Neural-network predictions.

LiPaAsN (P4/nmm) was studied in ML-DFT-HSE06, where its estimated band gap equals 0.6 eV.